Estimates for ideal, clean interfaces

formula & method & remark & work of separation W$_{sep}$ [J/m^2] \\
\hline
Fm-3m TaC(100) on Pm-3n V3Sn(100) & ML-estimated r2SCAN+rVV10 & - & 3.08 \\
Ru(0001)/AgScSe$_{2}$(10-10) junction & ML-estimated r2SCAN+rVV10 & this method failed a lab check: work of separation & 2.07 \\
NiTe$_{2}$(0001)/Pb$_{3}$O$_{4}$(110) junction & ML-estimated r2SCAN+rVV10 & this method failed a lab check: work of separation & 0.32 \\
BaMoO$_{3}$(100)/Ti$_{2}$N(110) junction & ML-estimated r2SCAN+rVV10 & - & 4.11 \\
CuSe$_{2}$(101)/Ti$_{2}$AlC(0001) junction & ML-estimated r2SCAN+rVV10 & - & 4.49 \\
LaRh(010)/AgCoO$_{2}$(0001) junction & ML-estimated r2SCAN+rVV10 & this method failed a lab check: work of separation & 2.8 \\
CuRhO$_{2}$(01-12)/KZnF$_{3}$(110) junction & ML-estimated r2SCAN+rVV10 & - & 1.19 \\
BaNbO$_{3}$(110)/NaInSe$_{2}$(11-20) junction & ML-estimated r2SCAN+rVV10 & this method failed a lab check: work of separation & 1.56 \\
LiBr(100)/Pb$_{2}$O$_{3}$(10-1) junction & ML-estimated r2SCAN+rVV10 & - & 0.56 \\
ThIr$_{5}$(11-21)/GaO$_{2}$H(100) junction & ML-estimated r2SCAN+rVV10 & this method failed a lab check: work of separation & 1.13 \\
Mg(0001)/hexagonal GaN(10-10) junction & ML-estimated r2SCAN+rVV10 & this method failed a lab check: work of separation & 1.93 \\
KTaO$_{3}$(110)/HgCdTe$_{2}$(100) [zincblende (110)] junction & ML-estimated r2SCAN+rVV10 & - & 0.47 \\
Pm-3m FeRh(110) on P-3m1 Li2CeP2(0001) & ML-estimated r2SCAN+rVV10 & this method failed a lab check: work of separation & 1.58 \\
NbSe$_{2}$(0001)/CdZnTe$_{2}$(112) [zincblende (110)] junction & ML-estimated r2SCAN+rVV10 & this method failed a lab check: work of separation & 0.26 \\
GdTaO$_{4}$(001)/NaNO$_{3}$(10-11) junction & ML-estimated r2SCAN+rVV10 & - & 0.64 \\
Pd(001) on TaSi2(10−11) (C40 structure) & ML-estimated r2SCAN+rVV10 & this method has passed no lab check, and failed one on pairs that react & 4.44 \\
NiGe(101)/BiI$_{3}$(01-12) junction & ML-estimated r2SCAN+rVV10 & this method failed a lab check: work of separation & 1 \\
YbHg(110)/Ag$_{2}$BaSnS$_{4}$(100) junction & ML-estimated r2SCAN+rVV10 & this method failed a lab check: work of separation & 1.4 \\
Im-3m Nb(100) on P-6m2 NbN(10-10) & ML-estimated r2SCAN+rVV10 & - & 3.8 \\
CuInTe$_{2}$(110)/HfPdSn(110) junction & ML-estimated r2SCAN+rVV10 & - & 2.06 \\
bcc W(110)/K$_{2}$S(110) junction & ML-estimated r2SCAN+rVV10 & this method failed a lab check: work of separation & 1.06 \\
Ca(001) on BeO(10−10) (wurtzite structure) & ML-estimated r2SCAN+rVV10 & this method failed a lab check: a work of adhesion's change between two substrates & 0.53 \\
ThIr$_{5}$(11-21)/MgWO$_{4}$(11-1) junction & ML-estimated r2SCAN+rVV10 & this method failed a lab check: work of separation & 1.35 \\
Pm-3n Mo3Ge(100) on P-421m BaSe3(001) & ML-estimated r2SCAN+rVV10 & this method failed a lab check: work of separation & 2.56 \\
MoP(10-10)/Bi$_{3}$Se$_{4}$(0001) junction & ML-estimated r2SCAN+rVV10 & - & 0.69 \\
PrMg(100)/perovskite CaSnO$_{3}$(001) junction & ML-estimated r2SCAN+rVV10 & this method failed a lab check: work of separation & 3.43 \\
Fd-3m LaRu2(111) on Fm-3m NiSi2(110) & ML-estimated r2SCAN+rVV10 & - & 2.59 \\
P6/mmm CoSn(20-21) on Pm-3m ZrRu(100) & ML-estimated r2SCAN+rVV10 & - & 3.39 \\
Pm-3n Mo3Si(100) on I4/mcm Co2B(110) & ML-estimated r2SCAN+rVV10 & - & 5.14 \\
InS(101)/ThSiO$_{4}$(110) junction & ML-estimated r2SCAN+rVV10 & - & 1.06 \\
orthorhombic BaTiO$_{3}$(010)/BaHfN$_{2}$(001) junction & ML-estimated r2SCAN+rVV10 & - & 0.7 \\
NdCd(110)/MgBr$_{2}$(0001) junction & ML-estimated r2SCAN+rVV10 & this method failed a lab check: work of separation & 0.32 \\